Estimates for ideal, clean interfaces

crystal & method & remark & interfacial work of separation [J/m^2] \\
\hline
P42/mnm V8N(100) on Fd-3m C(110) & surrogate r2SCAN+rVV10 & this method failed a lab check: work of separation & 6.38 \\
orthorhombic BaMgF$_{4}$(010) covered by cubic Pd(111) & surrogate r2SCAN+rVV10 & this method failed a lab check: work of separation & 0.51 \\